Calculated results with some random noise added

We ran approximate HSE06 hybrid DFT on Se on Si's site next to a vacancy of Si in diamond cubic Si (space group Fd-3m) and found that its complex binding energy ((Se_Si-V_Si)^{+} formed from Se_Si^{+} + V_Si^{0}, energy released on pairing) is 2.33 eV.